ML estimates for materials that may not exist (not calculations):

| crystal | space group | system | functional | remark | result |
|---|---|---|---|---|---|
| trigonal La<sub>6</sub>Y<sub>2</sub>GeS<sub>14</sub> | P3 | at T = 300 K | ML-DFT-r2SCAN | - | isotopically pure lattice thermal conductivity 1.71 W/(m K) |
| TiAl on CdS(10-10) | - | - | ML-DFT-r2SCAN | - | interface energy -0.14 J/m² |
| KTl3Br6 | P21/c | - | ML-r2SCAN+rVV10 | - | mean electron mass 2.38 electron masses |
| trigonal cadmium gallium selenide Cd<sub>2</sub>Ga<sub>2</sub>Se<sub>5</sub> | P-3m1 | - | an ML model of an optimally tuned hybrid with spin-orbit coupling | - | predicted band gap 1.01 eV |
| film of cubic TbZn(111) on cubic LaAlO<sub>3</sub>(110) | - | - | ML-r2SCAN+rVV10 with HSE06 band edges | this method failed a lab check; 4f levels left out | electron barrier 0.46 eV |
| orthorhombic yttrium copper germanide YCuGe<sub>2</sub> | Cmcm | (131) face | ML-DFT-r2SCAN | - | work function 4.09 eV |
| tetragonal CaZnF<sub>4</sub>(101) with a tetragonal FeF<sub>2</sub>(001) overlayer | - | - | ML-r2SCAN+rVV10 | this method failed a lab check | work of separation 1.38 J/m² |
| Zn<sub>0.25</sub>Cd<sub>0.5</sub>Mg<sub>0.25</sub>S/Al<sub>0.375</sub>Ga<sub>0.625</sub>As<sub>0.625</sub>P<sub>0.375</sub>, (001) orientation, at the in-plane lattice constant of GaAs | - | - | ML-HSE06 + spin-orbit coupling | this method failed a lab check | electron barrier from the first layer into the second 0.55 eV |
| hexagonal copper aluminum indium oxide Cu<sub>5</sub>AlIn<sub>6</sub>O<sub>13</sub> | P-6m2 | - | ML-r2SCAN+U | - | predicted band gap 0.79 eV |
| tetragonal cesium potassium copper oxide CsK<sub>2</sub>CuO<sub>4</sub> | I-42m | - | ML-DFT-HSE06 | - | predicted band gap 2.44 eV |
| orthorhombic Co(H<sub>2</sub>SiO<sub>2</sub>)Cl·H<sub>2</sub>O | Pbca | - | ML-DFT-HSE06 | - | predicted band gap 4.78 eV |
| tetragonal Cd<sub>2</sub>CuSeO<sub>6</sub> | I4/m | (112) face, from the bulk band edges | ML-DFT-r2SCAN | - | ionization potential 6.65 eV |
| tetragonal Mo-Ir-Sn compound MoIr<sub>6</sub>Sn | P4/mmm | (113) face | ML-DFT-r2SCAN | - | work function 4.98 eV |
| melt-quenched amorphous Hf<sub>0.41</sub>W<sub>0.27</sub>Sc<sub>0.26</sub>Y<sub>0.06</sub>O<sub>x</sub> | - | - | ML-r2SCAN+rVV10 | a learned potential made the glass | formation energy -3.25 eV/atom |
| monoclinic lithium protactinium silver oxide Li<sub>3</sub>Pa<sub>5</sub>Ag<sub>2</sub>O<sub>15</sub> | P2/c | - | ML-DFT-r2SCAN | - | predicted band gap 2.46 eV |
| tetragonal zirconium ruthenium telluride ZrRuTe | P4/nmm | (001) face | ML-DFT-r2SCAN | - | surface energy 0.12 J/m² |
| melt-quenched amorphous Hf<sub>0.66</sub>Ta<sub>0.25</sub>Y<sub>0.09</sub>O<sub>x</sub> | - | - | ML-r2SCAN+rVV10 | a learned potential made the glass | density 8.78 g/cm³ |
| amorphous Ni39H61 at 1.947 g/cm³ | - | - | ML-r2SCAN+rVV10 | a learned potential made the glass | Young's modulus 103 GPa |
| orthorhombic tin niobium oxide SnNb<sub>2</sub>O<sub>6</sub> | Pnma | (100) face | ML-DFT-r2SCAN | - | ionization potential 5.54 eV |
| chalcopyrite-type ZnSnSb<sub>2</sub> | - | C-on-Sb substitution (CSb) | ML-DFT-HSE06 | further charges may be stable | transition level above valence band (0/-1) 0.01 eV |
| orthorhombic TlF(100) with an orthorhombic Sb<sub>2</sub>Se<sub>3</sub>(100) overlayer | - | - | ML-r2SCAN+rVV10 | this method failed a lab check | work of separation 0.24 J/m² |
| cubic cadmium sulfide CdS | F-43m | H in an interstitial position (H<sub>i</sub>) | an ML model of the study of a defect (r2SCAN, against HSE06's band edges) | further charges may be stable | defect's formation energy in mid-gap, under the growth that favours it 1.17 eV |
| Ti<sub>3</sub>Re on SiO<sub>2</sub> | - | - | ML-DFT-r2SCAN | a learned potential made the glass | unrelaxed work of separation 3.06 J/m² |
| Tl(0001)/LaOBr(001) | - | - | ML-r2SCAN+rVV10 | this method failed a lab check | work of separation 0.26 J/m² |
| orthorhombic barium tin iodide Ba<sub>3</sub>SnI<sub>2</sub> | Fddd | (111) face, from the bulk band edges | ML-r2SCAN+rVV10 | - | ionization potential 2.51 eV |
| orthorhombic rubidium neodymium tungsten oxide RbNdW<sub>2</sub>O<sub>8</sub> | Pbcn | F in an interstitial position (F<sub>i</sub>), optimal growth conditions for forming the defect | ML-r2SCAN with HSE06 band edges | further charges may be stable | formation energy with Fermi level in mid gap 1.66 eV |
| monoclinic Cs<sub>5</sub>SbO<sub>5</sub> | C2 | - | ML-DFT-r2SCAN | - | predicted band gap 2.00 eV |
| monoclinic InGa<sub>3</sub>N<sub>4</sub>(010) [wurtzite (11-20)]/tetragonal Cu<sub>2</sub>ZnSnSe<sub>4</sub>(100) junction | - | - | ML-r2SCAN+rVV10 with HSE06 band edges | - | valence offset (film less substrate) -1.15 eV |
| Ba0.5Pb0.5Sn0.75Ti0.25O3/KNbO3 on SrZr0.5Hf0.5O3(001) | - | - | an ML model of a dielectric-dependent hybrid + spin-orbit coupling | this method failed a lab check | electron barrier from the first layer into the second -1.18 eV |
| monolayer WSSe (S side down) on Hf(0001) | - | - | ML-r2SCAN+rVV10 | - | unrelaxed work of separation 2.71 J/m² |
| NbS on a ZnO(0001) substrate | - | - | ML-DFT-r2SCAN | - | interface energy -0.27 J/m² |
| rhombohedral GdCuZn<sub>2</sub>In<sub>8</sub>S<sub>16</sub> | R3m | (11-20) face | ML-DFT-r2SCAN | - | ionization potential 5.68 eV |